At the ML model of the study of adsorption in HSE06+D4 (starting from r2SCAN+rVV10's structures) level, a (010) slab of In2TiN2 in C2/m shows a HSE06-D4 Ead of O of 0.35 eV. According to an ML model of the study of adsorption in HSE06 (starting from r2SCAN's structures), the (10-1) surface of RbAs2Se4 in P-1 has an Ead of O using HSE06 of 1.65 eV. At the ML model of the study of adsorption in HSE06+D4 (starting from r2SCAN's structures) level, the (110) surface of MnZnSnNbSbO8 in P212121 shows an OH adsorption energy (HSE06+D4) of 0.12 eV. According to ML-RPBE, the (012) surface of Si2NiP in P21/m has an E_ads of OH (RPBE) of -0.83 eV. At the ML-RPBE level, a (001) slab of Cs7Li8TlTe14Au2 in P1 shows an E_ads of OH (RPBE) of 0.56 eV. According to an ML model of the study of adsorption in HSE06 (starting from r2SCAN's structures), a (010) slab of Zr2Ir2As in Cmce has an Ead of S using HSE06 of -1.92 eV. According to an ML model of the study of adsorption in HSE06 (starting from r2SCAN's structures), the (010) surface of RbCuTe3 in C2/c has a NH3 adsorption energy (HSE06) of -0.36 eV. According to ML-r²SCAN, a (30-32) slab of zirconium ruthenium phosphide (ZrRuP) in P-62m has a ΔE_CO* (r2SCAN) of -2.34 eV.